Estimated by a model fitted to DFT

formula	symmetry	system	method	result
monoclinic hafnium(IV) oxide	-	defect pair of sodium on the hafnium site and arsenic on the oxygen site	ML-predicted HSE06	binding energy (positive if they attract) (As_O(-1) + Na_Hf(-3) → As_O–Na_Hf(-4)) -0.44 eV
θ-aluminum(III) oxide	C2/m	defect pair of tin on the aluminum site and barium on the aluminum site	ML-HSE06	binding energy (positive if they attract) (Ba_Al(-1) + Sn_Al(+1) → Ba_Al–Sn_Al(0)) 0.61 eV